Output of a DFT surrogate for possibly hypothetical materials

We ran ML-r2SCAN+rVV10 with HSE06 band edges on In (101)/corundum-type Al₂O₃ (011̄2) and found that its electron barrier height is 3.66 eV.

We ran ML-r2SCAN with HSE06 band edges on a substitutional Sb impurity at the Ge site in Zr₂Ir₂GeTe in P4̄m2 (remark: further charges may be stable) and found that its trap level E_t − E_v (−/0) is 1.50 eV.

When a vacancy on the Sn sublattice in SnO in P6₃mc is calculated with ML-HSE (remark: further charges may be stable), the trap level E_t − E_v (0/+) is 0.04 eV.

We ran ML-HSE on Ra₃AuO in C2/m and found that its predicted E_gap is 0.00 eV.

We ran ML-r2SCAN+rVV10 on P4/mmm FePt (101) on a Fm3̄m Li₂S (110) substrate (remark: this method failed a lab check) and found that its work of separation is 1.21 J/m^2.

We ran ML-r2SCAN+rVV10 with HSE06 band edges on Y on Sc's site in ScInS3 in Cmc21 (remark: further charges may be stable) and found that its trap level E_t − E_v (0/+) is 0.01 eV.

When RbK₃Te₄ in Pmm2 is calculated with ML-r2SCAN+rVV10 (remark: without LO-TO splitting), the highest optical phonon frequency at Γ is 168 cm-1.

When Y2CaMg3Sn4 in C2/m is calculated with ML-r²SCAN, the unscreened plasma frequency is 2.61 eV.

When Sb5As3Se6S5O4F2 in P4/nmm is calculated with ML-r2SCAN+rVV10, the effective mass of electrons is 0.37 m₀.

We ran ML-r²SCAN on the a-SiO₂/a-HfO₂ heterostructure with a ternary oxide interlayer of 75 cation% Al and 25 cation% Lu (remark: a learned potential made the glass; this method failed a lab check; the HfO2 is largely crystalline) and found that its threshold voltage shift is 0.025 V.

When a neutral vacancy on the Si sublattice in La₂RuSi in R3m (Si-rich) is calculated with ML-r²SCAN, the formation energy E_f is 2.88 eV.

When BaTiCuTe₃Pt₂Se₄ in Cmcm is calculated with ML-r2SCAN+rVV10, the predicted E_gap is 0.00 eV.

We ran ML-r2SCAN+rVV10 with HSE06 band edges on P on S's site in CsTmS2 in R-3m (remark: further charges may be stable; 4f levels left out) and found that its trap level E_t − E_v (0/+) is 0.91 eV.

We ran ML-r²SCAN on TaPd6Mg in P4/mmm and found that its compression modulus is 180 GPa.

We ran ML-r²SCAN on In₂IrAl in Pmmn and found that its unscreened plasma frequency is 4.73 eV.

We ran ML-r²SCAN on Tm₂ZrHg₃Ge₃Cl₃O₁₁ in I222 (remark: without LO-TO splitting) and found that its highest optical phonon frequency at Γ is 878 cm-1.